The following values are all machine-learning estimates of the named functional's results, rather than calculations or measurements. Some random noise has been added.

Turning to the Na-on-Si substitution as a nearest neighbour of substitutional Y on the Ge site in SiGe, ordered as zinc blende (the real alloy is random), the ML-estimated HSE06 pairing energy (isolated neutral defects minus neutral pair, positive if bound) amounts to 3.05 eV.
Turning to a complex of Fe at an interstitial site and a single Pd atom replacing B at nearest-neighbour separation in bulk hexagonal BN (remark: all defects neutral), the ML-estimated HSE06 binding energy amounts to 2.64 eV.
Checked the ML-estimated HSE06 binding energy (cost of moving the two defects far apart, all species neutral) for the first-neighbour pair formed by one Co atom in place of a host Cu atom and a vacant Cu site in cuprite Cu2O and got about 1.8 eV.
The predicted interfacial segregation energy for the Ti2AlN/Si(110) heterointerface hosting an interstitial Ag atom (remark: an idealized interface), using ML-estimated r2SCAN, is -2.6 eV.
We report the ML-estimated HSE06 interstitial trapping energy for interstitial Ti added to the dopant-decorated vacancy Sb3V in silicon (remark: all defects neutral) as 1.71 eV.
Estimated work of separation for the Cu(111)/In2O3(0001) (corundum structure) boundary decorated with 0.62 ML of Si (remark: this method failed a lab check: a work of adhesion's change between two substrates) (ML-estimated r2SCAN+rVV10): about 2.2 J/m².
The ML-estimated r2SCAN number for the best-site segregation energy of an interstitial Al atom at the Ge(001) face beneath a layer of Y (remark: an idealized interface) is about -3.27 eV.
With ML-estimated HSE06, the pair binding energy for W at an interstitial site directly beside the Fe-on-Mo substitution in bulk 2H-MoS2 (remark: all defects neutral) is 2.6 eV.
The entry for the nearest-neighbour pair of the O_i defect and S substituting for Ge in SiGe (F-43m) records the ML-estimated HSE06 pair binding energy (energy of the isolated neutral defects minus that of the neutral pair) as 1.1 eV.
Checked the ML-estimated r2SCAN energy of segregation (dopant at the optimal interface site minus dopant in the semiconductor) for As substituting for Si at the junction of Pd2Ge and SiGe(001) (remark: an idealized interface) and got -0.74 eV.
In this work, the binding energy (energy released when two neutral defects form a neutral pair) for Ge (Fd-3m) containing Cl occupying one Ge site and one Be atom in place of a host Ge atom as nearest neighbours at the ML-estimated HSE06 level is about 1.7 eV.
For a layer of Ag(001) on a substrate of TeO2(101) (paratellurite structure) with 3.5e14 N atoms per square centimetre sandwiched between them (remark: this method failed a lab check: a work of adhesion's change between two substrates), the relaxed separation work expected from ML-estimated r2SCAN+rVV10 is about 0.6 J/m².
The work of adhesion (energy per area to part the interface into relaxed surfaces, leaving the impurity where the energy is lower) that ML-estimated r2SCAN assigns to Os(0001) in contact with fluorite-type CaF2(111) across an interface containing 3.4 B atoms per square nanometre (remark: not checked against measurements) is about 0.4 J/m².
[ML-estimated r2SCAN+rVV10] The film-substrate work of separation (including relaxation, with the impurity remaining on the surface where it is more stable) for a layer of Ta(110) on a substrate of Al2O3(100) (β-gallia structure) with 4.6 F atoms per square nanometre sandwiched between them (remark: this method failed a lab check: a work of adhesion's change between two substrates) is 0.4 J/m2.
